| formula | space group | functional | remark | result |
|---|---|---|---|---|
| Rh₃ScAs₂ | #12 | ML-r2SCAN meta-GGA | - | formation enthalpy -0.83 eV atom⁻¹ |
| R-3c lanthanum aluminate (0001) with an I4/mcm pentatungsten trisilicide (101) overlayer, lattice match 3 | - | ML-r2SCAN+rVV10 with HSE06 band edges | this method failed a lab check | n-type Schottky barrier 1.06 eV |
| Pt₃Sn(111)/tin monosulfide monolayer contact | - | ML-r2SCAN+rVV10 with HSE06 band edges | this method failed a lab check | n-type Schottky barrier 1.07 eV |
| YNi/amorphous zirconia | - | ML-r2SCAN meta-GGA | a learned potential made the glass; this method failed a lab check | WF_eff 3.59 eV |
| GdLa₃O₄Br₄ | #99 | ML-HSE06 hybrid DFT | - | high-frequency dielectric constant 4.12 |
| Li₂MgSrAs₂ | #164 | ML-r2SCAN+rVV10 | - | shear modulus 40.2 GPa |
| P6₃cm yttrium indium oxide (10-10) with a Fm-3m lanthanum monosulfide (100) overlayer | - | ML-r2SCAN+rVV10 with HSE06 band edges | this method failed a lab check | n-type Schottky barrier -0.02 eV |
| Ru₂OsIr₃In₃Ti₃ | #2 | ML-r2SCAN meta-GGA | - | formation enthalpy -0.56 eV atom⁻¹ |